Br impurity in Mo at T = 500 K | ML-r2SCAN | grain-boundary segregation free energy ΔG_seg: -1.78 eV
tetragonal GaAgO2 (space group I-42d, #122), O_Ga | ML-r2SCAN with HSE06 band edges (remark: further charges may be stable) | (0/1−) thermodynamic transition level above the valence band edge: 1.35 eV